Approximate values from a learned model for possibly hypothetical materials:

[ML-r2SCAN] monoclinic In2As2O7 in P2_1/c: largest phonon frequency in the Brillouin zone = 926 1/cm
[ML-r2SCAN] tetragonal La2Pt4AuSb3 in P-4m2: solar absorptance at zero transmittance = 47.7 %
[ML-r2SCAN+rVV10] film of Ni(111) on KCl(110): interface spacing = 2.49 Å
[ML-HSE06 + spin-orbit coupling] InAs/In0.1875Al0.8125Sb heterostructure, coherently strained to (001)-oriented In0.375Al0.625As: estimated band gap Eg of InAs = 0.329 eV